Crystal; Space group; Case; Functional; Remark; Result
LuNpOP; #26; -; ML-DFT (r2SCAN); -; plasma frequency 1.39 eV
AcO4Ta(001); #88; -; ML-DFT (r2SCAN); -; ionization potential 6.83 eV
Fm-3m Cu(111) on Pnma PbBr2(100), fit 4; -; -; ML-r2SCAN+rVV10 with HSE06 band edges; this method failed a lab check; electron barrier 1.13 eV
InP/AlAs0.1875Sb0.8125 on InP(001); -; -; ML-HSE06 + spin-orbit coupling; this method failed a lab check; electron barrier from the first layer into the second 0.60 eV
film of orthorhombic PtSi(101) on cubic BaF2(111); -; -; ML-r2SCAN+rVV10 with HSE06 band edges; this method failed a lab check; electron barrier 3.62 eV
cubic Mg3P2(110) with a cubic BaF2(110) overlayer; -; -; ML-r2SCAN+rVV10; this method failed a lab check; work of separation 1.06 J/m²
CuMnO5Y2; #14; -; ML-r2SCAN+U and HSE06; -; electronic permittivity 4.63
Ce2Sn3Ti(11-20); #166; -; ML-DFT (r2SCAN); -; work function 3.83 eV
Ba2BiC(010); #9; -; an ML model of the study of adsorption in HSE06+D4 (starting from r2SCAN's structures); -; adsorption energy of O by HSE06+D4 -0.67 eV
Sc-terminated aluminium diboride-structured ScB2(11−21) covered by Ag(111); -; -; ML-r2SCAN+rVV10; this method failed a lab check; work of separation 1.88 J/m²
O9Ta2V4(100); #60; -; ML-r2SCAN+U+rVV10; -; surface energy 1.73 J/m²
single-layer GeSe/Sn(101); -; -; ML-r2SCAN+rVV10; -; unrelaxed work of separation 0.51 J/m²
MnFe3Co4; R-3m; (12-38) surface; ML-DFT (PBEsol); -; surface energy 3.00 J/m²
Cd3Mn2O7; #36; -; ML-r2SCAN+U; -; hole mass 4.0 m_e
B-terminated aluminium diboride-structured HfB2(0001) covered by Rh(001); -; -; ML-r2SCAN+rVV10; this method failed a lab check; work of separation 5.68 J/m²
ZnS(001) with a TiZn2 overlayer; -; -; ML-r2SCAN with HSE06 band edges; this method failed a lab check; electron barrier 1.22 eV